Estimated by a model fitted to DFT

Q: What does ML-estimated r2SCAN+rVV10 give for an AuSn(10-11)/InBi(001) stack?
A: The work of separation is 0.84 J/m².

Q: What does ML-estimated r2SCAN+rVV10 give for a Li3Sb(110)/Na2S(110) stack?
A: The work of separation is 1.05 J/m².

Q: What does ML-estimated r2SCAN+rVV10 give for a Sr2TiO4(001)/GaP(100) stack?
A: The work of separation is 1.25 J/m².

Task: estimate the ML-estimated r2SCAN+rVV10 result for a Ta(110)/BaSnO3(100) stack (remark: this method failed a lab check: work of separation).
Answer: work of separation 3.22 J/m²

Task: estimate the ML-estimated r2SCAN+rVV10 result for I4/mmm In(101) on P4132 Ta3Al2C(100).
Answer: work of separation 2.52 J/m²

Q: What does ML-estimated r2SCAN+rVV10 give for a HoHg(110)/Ba2ZnSb2(010) stack (remark: this method failed a lab check: work of separation)?
A: The work of separation is 1.05 J/m².

Q: What does ML-estimated r2SCAN+rVV10 give for a NbPd3(001)/CuAu3(110) stack?
A: The work of separation is 3.71 J/m².

Q: What does ML-estimated r2SCAN+rVV10 give for Al(111) deposited on CaWO4(001) (scheelite structure) (remark: this method failed a lab check: a work of adhesion's change between two substrates)?
A: The work of separation is 0.49 J/m².

Task: estimate the ML-estimated r2SCAN+rVV10 result for a Ta4AlC3(0001)/BiS2(110) stack (remark: this method failed a lab check: work of separation).
Answer: work of separation 3.39 J/m²

Q: What does ML-estimated r2SCAN+rVV10 give for CoAl(110) deposited on V-terminated SrVO3(001) (cubic perovskite structure) (remark: this method has passed no lab check, and failed one on pairs that react)?
A: The work of separation is 1.64 J/m².

Task: estimate the ML-estimated r2SCAN+rVV10 result for an Ag(111)/Bi2Ru2O7(110) stack.
Answer: work of separation 1.36 J/m²

Q: What does ML-estimated r2SCAN+rVV10 give for Y(0001) deposited on TaN-terminated TaN(0001) (ε-TaN structure) (remark: this method has passed no lab check, and failed one on pairs that react)?
A: The work of separation is 4.23 J/m².